Machine-learning estimates, not calculations

When NaCl(100)/BaHCl(001) is calculated with ML-estimated r2SCAN+rVV10, the work of separation is 0.21 J/m².